Values estimated by a neural network for materials that may not exist

With ML-r²SCAN, we obtain for GaHgSr2 [Fm-3m, no. 225] a volume-normalised absorption cross-section of a small spherical particle in water over 700–1350 nm of 6.91 μm²/μm³. With ML-r²SCAN, we obtain for Rh2Ni4ZrSc [P-6m2, no. 187] a volume-normalised absorption cross-section of a small spherical particle in water over 700–1350 nm of 4.07 μm²/μm³.